Approximate values from a learned model for materials that may not exist.

trigonal Nd$_2$O$_2$Se (01$\bar{1}$1) on a trigonal Er$_2$O$_2$Se (0001) substrate; ML-r2SCAN+rVV10 (remark: this method failed a lab check); work of separation per unit area: 1.5 J/m2